- SiW<sub>3</sub>Y<sub>4</sub> (#166): ML-r²SCAN plasma frequency 3.0 eV
- Cu<sub>3</sub>Nb<sub>2</sub>Pd<sub>4</sub> (#12): ML-r²SCAN plasma frequency 3.1 eV
- Al<sub>8</sub>Cu<sub>3</sub>GeTi<sub>4</sub> (#71): ML-r²SCAN plasma frequency 3.0 eV
- AuCa<sub>2</sub>Ga<sub>3</sub> (#25): ML-r²SCAN plasma frequency 4.8 eV
- N<sub>3</sub>Ta<sub>2</sub>Ti (#194): ML-r²SCAN plasma frequency 3.9 eV
- Ag<sub>2</sub>Ba (#227): ML-r2SCAN, from the Fermi surface average plasma frequency 3.5 eV
- NbAl2C3 (P-3m1): ML-r²SCAN plasma frequency 4.4 eV
- Al<sub>5</sub>La<sub>6</sub>Lu (#65): ML-r²SCAN plasma frequency 2.8 eV
- Ca2YTa7Pd3 (P-421m): ML-r²SCAN plasma frequency 2.8 eV
- C<sub>6</sub>Hf<sub>3</sub>LuY<sub>2</sub> (#12): ML-r²SCAN plasma frequency 4.5 eV
- Ag<sub>2</sub>SnY<sub>3</sub> (#62): ML-r²SCAN plasma frequency 1.9 eV
- FeLaO<sub>6</sub>RuSr (#164): ML-r²SCAN plasma frequency 1.2 eV
- Ti4WMoBi2 (P4322): ML-r²SCAN plasma frequency 2.3 eV
- In<sub>3</sub>Sc<sub>4</sub>Zr (#139): ML-r²SCAN plasma frequency 2.3 eV
- GaInPd<sub>2</sub>Rh<sub>2</sub>Ti<sub>2</sub> (#156): ML-r2SCAN, from the Fermi surface average plasma frequency 3.0 eV
- AsCuGeSe (#31): ML-r²SCAN plasma frequency 0.8 eV
- La3Ca3Au4 (P3m1): ML-r²SCAN plasma frequency 2.1 eV
- AsGaPbSn<sub>2</sub> (#221): ML-r²SCAN intraband plasma energy at the r2SCAN level 7.3 eV
- Ag<sub>2</sub>Pt<sub>4</sub>Rh (#123): ML-r²SCAN plasma frequency 5.7 eV
- Al<sub>2</sub>IrMg<sub>3</sub>Ni<sub>3</sub>Si<sub>3</sub> (#12): ML-r²SCAN plasma frequency 4.6 eV
- FeGaMnRu (#216): ML-r²SCAN plasma frequency 2.3 eV
- As<sub>3</sub>Co<sub>2</sub>MnNb<sub>3</sub>Sb<sub>2</sub> (#2): ML-r²SCAN plasma frequency 1.7 eV
- Ca<sub>3</sub>GaMo<sub>7</sub>Rh (#123): ML-r²SCAN intraband plasma energy at the r2SCAN level 3.3 eV
- In<sub>3</sub>PdTa<sub>2</sub>Y<sub>3</sub> (#189): ML-r²SCAN plasma frequency 2.6 eV
- Sr2V8SnSbRh3 (P63/mmc): ML-r²SCAN plasma frequency 2.0 eV
- Cu<sub>4</sub>Pd<sub>2</sub>Y<sub>2</sub>Zn (#71): ML-r²SCAN plasma frequency 4.4 eV
- In<sub>6</sub>RbZn<sub>4</sub> (#187): ML-r²SCAN plasma frequency 5.2 eV
- InNi<sub>4</sub>Y<sub>5</sub> (#123): ML-r²SCAN plasma frequency 4.7 eV
- LaMg<sub>2</sub>Ru (#216): ML-r²SCAN plasma frequency 3.6 eV
- CMnSc<sub>2</sub>Zn (#123): ML-r²SCAN plasma frequency 2.9 eV
- Pd2Ag11Zn7 (P4/mmm): ML-r²SCAN plasma frequency 7.3 eV
- BeRu<sub>4</sub>Si<sub>3</sub> (#139): ML-r²SCAN plasma frequency 6.6 eV